Estimates, from a fitted model

For each compound: ML-estimated coefficient of linear thermal expansion [10⁻⁶ K⁻¹]; ML-estimated volume per atom [Å³]; ML-estimated thermal conductivity k [W/(m K)]; ML-estimated Debye temperature [kelvin]
Sr2LaNbSe6 is 14.5 26.7 0.63 223
TmCu₃S₃ is 12.6 17.47 1.3 287
V₃Tl₄Ti₈Tb₃O₃₀ is 6.2 13.86 1.3 364
KDy(WO4)2 is 10.3 13.19 2.9 316
Ir₀.₂₂Re₀.₇₈ (P6₃/mmc, no. 194) is 5.5 14.50 46 414
Cs₂TeSO₆ is 29.6 19.68 0.9 189
HInSe₂ is 11.8 23.5 2.7 183
Mg8Ge3Si is 14.2 21.6 3.9 496